ML estimates for possibly hypothetical materials (not calculations):

compound; space group; system; theory; remark; result
Zn2(TeO3)Br2; Pccn; -; ML-r2SCAN+rVV10; -; valence-band hole effective mass 4.4 m_0
Ba7SnTa16O48; P-31m; -; ML-HSE; -; high-frequency relative permittivity 3.59
ZnGa2Cl8; P2/c; -; ML-r2SCAN+rVV10; -; valence-band hole effective mass 6.8 m_0
Be4B on Cd2SeTe(110); -; -; ML-r²SCAN; -; interface energy per unit area 1.19 J/m^2
Tl4Ga4SiGeS8; P-1; -; ML-r²SCAN; -; ΔEf -0.61 eV per atom
Hf5Si3; P6_3/mcm; -; ML-r²SCAN; without LO-TO splitting; highest optical phonon frequency at Γ 371 1/cm
Y2O2S; I4/mmm; (101) surface, from the bulk band edges; ML-r²SCAN; -; E_vac − E_VBM 4.31 eV
1L SnO contacted by Ir(110); -; -; ML-r2SCAN+rVV10 with HSE06 band edges; this method failed a lab check; Schottky barrier to the conduction band 2.10 eV
Th5Sc3; P4/mmm; -; ML-r²SCAN; -; estimated Eg 0.00 eV
HfSe2; P2_1/m; Ce on the Hf site (CeHf); ML-r2SCAN with HSE06 band edges; further charges may be stable; trap level Et − Ev (0/-1) 0.83 eV
Ca18Si3Sn10Pd5; Pmm2; -; ML-r²SCAN; -; estimated Eg 0.00 eV
NiSi(011) covered by BaSnO3(100), coincidence cell 2; -; -; ML-r2SCAN+rVV10; this method failed a lab check; ideal work of separation 2.43 J/m^2
Sr2ZrO4; Pbca; (100)-oriented surface; ML-r²SCAN; -; surface energy σ 0.98 J/m^2
RhNi4Al5; P4/mmm; -; ML-r²SCAN; -; bulk modulus B 184 GPa
LaY2Ge6; P6/mmm; -; ML-r²SCAN; -; ΔEf -0.60 eV per atom
Cu6SnWS8; F-43m; -; ML-r²SCAN; -; valence-band hole effective mass 1.34 m_0
KPbBiThO7; Ama2; (110) surface; ML-r²SCAN; -; E_vac − E_VBM 6.03 eV
LiH2AsO4; P1; -; ML-r²SCAN; -; average electron effective mass 0.59 m_0
LaHoTi3Nb3; P-1; (01-1)-oriented surface; ML-r²SCAN; -; work function φ 3.20 eV
GaN/a-Ho2O3 interface; -; -; ML-r2SCAN with hybrid band edges; "a learned potential made the glass; this method failed a lab check; 4f levels left out"; barrier height for electrons going from GaN to Ho2O3 1.23 eV
NaYO2; I4_1/amd; -; ML-r²SCAN; -; ΔEf -3.06 eV per atom
Ti6Ge5(110)/CaAl4O7(100) interface; -; -; ML-r2SCAN+rVV10 with HSE06 band edges; this method failed a lab check; Schottky barrier to the conduction band 1.60 eV
Sr4Ta25O40; P2/m; -; ML-r2SCAN, quasi-harmonic to first order; -; average linear CTE at 300 K (r2SCAN) 5.9 ppm/K
Y3ONSe2; C2/m; 300 K; ML-r²SCAN; -; κL (isotopically pure) 5.1 W/mK